Mercury-site holmium in velikite (Cu2HgSnS4) was studied in ML-r²SCAN with HSE06 band edges (remark: further charges may be stable; 4f levels left out), where its (+/0) thermodynamic transition level above the valence band edge equals 0.68 eV.
Within ML-r²SCAN, SrCa3Sn4SbAs3O24 (R3) (at 300 K) is found to have an isotopically pure κ_ph of 4.9 W/mK.
a-HfSiO4 with a Ru3Ir metal gate was studied in ML-r²SCAN (remark: a learned potential made the glass), where its unrelaxed W_sep equals 1.10 J m⁻².
RbPbIO6 (#2) was studied in ML-r²SCAN, where its bulk elastic modulus equals 44.1 GPa.